Estimated by a model fitted to DFT

formula & functional & interfacial work of separation [J m⁻²] \\
\hline
ZnGa2O4 (100) [Fd-3m] on top of K2MgH4 (001) [I4/mmm] & surrogate r2SCAN+rVV10 & 0.9 \\